Machine-learning estimates, not calculations

I4/mmm NbGa3(101) on Pnma YAlO3(110) by estimated r2SCAN+rVV10 (remark: this method failed a lab check: work of separation) -> work per unit area to separate the interface into two free surfaces 1.06 J/m²
SrBi2Ta2O9(100)/PbI2(0001) interface by estimated r2SCAN+rVV10 -> work per unit area to separate the interface into two free surfaces 0.26 J/m²
BaSnF6(01-12)/AgAlTe2(103) interface by estimated r2SCAN+rVV10 -> work per unit area to separate the interface into two free surfaces 0.53 J/m²
Ge2ON2(100)/Rb2Se(110) interface by estimated r2SCAN+rVV10 -> work per unit area to separate the interface into two free surfaces 1.37 J/m²
NdAlO3(11-20)/Si(110) interface by estimated r2SCAN+rVV10 -> work per unit area to separate the interface into two free surfaces 1.82 J/m²
P4132 Ta3Al2C(110) on R-3c GaF3(10-14) by estimated r2SCAN+rVV10 (remark: this method failed a lab check: work of separation) -> work per unit area to separate the interface into two free surfaces 2.26 J/m²
YCuS2(100)/SrP(10-10) interface by estimated r2SCAN+rVV10 -> work per unit area to separate the interface into two free surfaces 0.99 J/m²
film of Ga(010) on SrO(001) by estimated r2SCAN+rVV10 (remark: this method failed a lab check: a work of adhesion's change between two substrates) -> reversible work per unit area to separate the interface into two free surfaces 0.81 J/m²
Be(0001)/BaMoO3(110) interface by estimated r2SCAN+rVV10 -> work per unit area to separate the interface into two free surfaces 1.95 J/m²
Re(0001)/LaGa2(10-11) interface by estimated r2SCAN+rVV10 -> work per unit area to separate the interface into two free surfaces 3.08 J/m²
I4/mcm Nb5Si3(101) on Pnnm OsP2(010) by estimated r2SCAN+rVV10 (remark: this method failed a lab check: work of separation) -> work per unit area to separate the interface into two free surfaces 3.68 J/m²
Fd-3m PrMg2(110) on Pnma P2O5(100) by estimated r2SCAN+rVV10 (remark: this method failed a lab check: work of separation) -> work per unit area to separate the interface into two free surfaces 1.5 J/m²